{"formula": "Sc5IrCu4", "sg": "P4/mmm, no. 123", "xc": "ML-DFT-r2SCAN", "remark": "probably metallic, and in good metals electrons carry most of the heat", "minimum lattice contribution to the thermal conductivity [W/(m K)]": 0.88}
{"formula": "CaMgIrNi", "sg": "R3m, no. 160", "xc": "ML-DFT-r2SCAN", "remark": "probably metallic, and in good metals electrons carry most of the heat", "minimum lattice contribution to the thermal conductivity [W/(m K)]": 0.641}
{"formula": "YZrGa", "sg": "P6_3/mmc, no. 194", "xc": "ML-DFT-r2SCAN", "remark": "probably metallic, and in good metals electrons carry most of the heat", "minimum lattice contribution to the thermal conductivity [W/(m K)]": 0.689}
{"formula": "Y5Ir2Sn", "sg": "I4/mcm, no. 140", "xc": "ML-DFT-r2SCAN", "remark": "probably metallic, and in good metals electrons carry most of the heat", "minimum lattice contribution to the thermal conductivity [W/(m K)]": 0.462}
{"formula": "Y2ThRu3", "sg": "P4/mmm, no. 123", "xc": "ML-DFT-r2SCAN", "remark": "probably metallic, and in good metals electrons carry most of the heat", "minimum lattice contribution to the thermal conductivity [W/(m K)]": 0.670}
{"formula": "Ba25Na2In8Ag3Te12", "sg": "P-4m2, no. 115", "xc": "ML-DFT-r2SCAN", "remark": "probably metallic, and in good metals electrons carry most of the heat", "minimum lattice contribution to the thermal conductivity [W/(m K)]": 0.300}
{"formula": "Zn3CrS5", "sg": "P6_3/mcm, no. 193", "xc": "ML-DFT-r2SCAN", "remark": "probably metallic, and in good metals electrons carry most of the heat", "minimum lattice contribution to the thermal conductivity [W/(m K)]": 0.783}
{"formula": "Na2BaMg(PO4)2", "sg": "P-3m1, no. 164", "xc": "ML-DFT-r2SCAN", "minimum lattice contribution to the thermal conductivity [W/(m K)]": 1.45}
{"formula": "NbAgTe9Pt2", "sg": "P-1, no. 2", "xc": "ML-r2SCAN+rVV10", "remark": "probably metallic, and in good metals electrons carry most of the heat", "minimum lattice contribution to the thermal conductivity [W/(m K)]": 0.372}
{"formula": "Tb4Ti3O12", "sg": "R-3, no. 148", "xc": "ML-DFT-r2SCAN", "minimum lattice contribution to the thermal conductivity [W/(m K)]": 1.42}
{"formula": "ScZr2Ni3", "sg": "P4/mmm", "xc": "ML-DFT-r2SCAN", "remark": "probably metallic, and in good metals electrons carry most of the heat", "minimum lattice contribution to the thermal conductivity [W/(m K)]": 0.85}
{"formula": "Ni3SiC2", "sg": "P6_3/mmc, no. 194", "xc": "ML-DFT-r2SCAN", "remark": "probably metallic, and in good metals electrons carry most of the heat", "minimum lattice contribution to the thermal conductivity [W/(m K)]": 1.76}
{"formula": "Li9NS3", "sg": "Pm-3m, no. 221", "xc": "ML-DFT-r2SCAN", "minimum lattice contribution to the thermal conductivity [W/(m K)]": 1.81}
{"formula": "ZnNbTiMn", "sg": "P4mm", "xc": "ML-DFT-r2SCAN", "remark": "probably metallic, and in good metals electrons carry most of the heat", "minimum lattice contribution to the thermal conductivity [W/(m K)]": 1.06}
{"formula": "AlCo2Ni11PdAu2", "sg": "Cc, no. 9", "xc": "ML-DFT-r2SCAN", "remark": "probably metallic, and in good metals electrons carry most of the heat", "minimum lattice contribution to the thermal conductivity [W/(m K)]": 1.14}
{"formula": "Sc2ZrCo3", "sg": "Cmmm", "xc": "ML-DFT-r2SCAN", "remark": "probably metallic, and in good metals electrons carry most of the heat", "minimum lattice contribution to the thermal conductivity [W/(m K)]": 1.10}
{"formula": "Sc2Rh5Si3", "sg": "Cmc2_1, no. 36", "xc": "ML-DFT-r2SCAN", "remark": "probably metallic, and in good metals electrons carry most of the heat", "minimum lattice contribution to the thermal conductivity [W/(m K)]": 1.14}
{"formula": "CuRhSe2", "sg": "R-3m, no. 166", "xc": "ML-DFT-r2SCAN", "minimum lattice contribution to the thermal conductivity [W/(m K)]": 0.581}
{"formula": "P22H14N2", "sg": "P-1, no. 2", "xc": "ML-r2SCAN+rVV10", "minimum lattice contribution to the thermal conductivity [W/(m K)]": 0.670}
{"formula": "YWTi2Sb2", "sg": "I4mm, no. 107", "xc": "ML-DFT-r2SCAN", "remark": "probably metallic, and in good metals electrons carry most of the heat", "minimum lattice contribution to the thermal conductivity [W/(m K)]": 0.696}
{"formula": "Mg5Ni4Ir", "sg": "P4/mmm, no. 123", "xc": "ML-DFT-r2SCAN", "remark": "probably metallic, and in good metals electrons carry most of the heat", "minimum lattice contribution to the thermal conductivity [W/(m K)]": 1.07}
{"formula": "NdSe", "sg": "Fm-3m", "xc": "ML-r2SCAN+rVV10", "remark": "probably metallic, and in good metals electrons carry most of the heat", "minimum lattice contribution to the thermal conductivity [W/(m K)]": 0.546}
{"formula": "Ba2Co2SiC", "sg": "Immm, no. 71", "xc": "ML-DFT-r2SCAN", "remark": "probably metallic, and in good metals electrons carry most of the heat", "minimum lattice contribution to the thermal conductivity [W/(m K)]": 0.573}
{"formula": "rhenium mononitride", "sg": "P-3m1, no. 164", "xc": "ML-DFT-r2SCAN", "remark": "probably metallic, and in good metals electrons carry most of the heat", "minimum lattice contribution to the thermal conductivity [W/(m K)]": 1.53}
{"formula": "MgLaV(PO4)3", "sg": "Cc, no. 9", "xc": "ML-r2SCAN+U", "minimum lattice contribution to the thermal conductivity [W/(m K)]": 1.48}
{"formula": "PbRh7", "sg": "P2_1, no. 4", "xc": "ML-DFT-r2SCAN", "remark": "probably metallic, and in good metals electrons carry most of the heat", "minimum lattice contribution to the thermal conductivity [W/(m K)]": 0.95}
{"formula": "NdSc2HfP4", "sg": "P2/m", "xc": "ML-DFT-r2SCAN", "remark": "probably metallic, and in good metals electrons carry most of the heat", "minimum lattice contribution to the thermal conductivity [W/(m K)]": 0.99}
{"formula": "Sr3Ga2Zn4", "sg": "C2/m, no. 12", "xc": "ML-DFT-r2SCAN", "remark": "probably metallic, and in good metals electrons carry most of the heat", "minimum lattice contribution to the thermal conductivity [W/(m K)]": 0.515}
{"formula": "Tl2SbF5", "sg": "P212121", "xc": "ML-DFT-r2SCAN", "minimum lattice contribution to the thermal conductivity [W/(m K)]": 0.329}
{"formula": "ScMnIr2", "sg": "P4/mmm", "xc": "ML-DFT-r2SCAN", "remark": "probably metallic, and in good metals electrons carry most of the heat", "minimum lattice contribution to the thermal conductivity [W/(m K)]": 0.93}
{"formula": "Ta2Ru3Ge", "sg": "P4/mmm, no. 123", "xc": "ML-DFT-r2SCAN", "remark": "probably metallic, and in good metals electrons carry most of the heat", "minimum lattice contribution to the thermal conductivity [W/(m K)]": 0.95}
{"formula": "Zr3SiP2IrRh2", "sg": "Cmce", "xc": "ML-DFT-r2SCAN", "remark": "probably metallic, and in good metals electrons carry most of the heat", "minimum lattice contribution to the thermal conductivity [W/(m K)]": 1.11}